| Compound | Symmetry | Theory | Result |
|---|---|---|---|
| VPd5Pt6 | Cmmm | ML-DFT (r2SCAN) | saturation magnetic polarisation J_s 0.056 T |
| In3FeNi4Ge8 | Cmmm, #65 | ML-DFT (r2SCAN) | abs((N_↑ − N_↓)/(N_↑ + N_↓)) at E_F 0.3 % |
| Hg(HF)(AsF6)2 | P2_1/c, #14 | ML-DFT (r2SCAN) | predicted smallest direct band-gap energy E_g,dir 4.22 eV |
| Sr2RhPd3Sb4 | P-4m2, #115 | ML-DFT (r2SCAN) | D(E_F) 0.549 per eV per atom |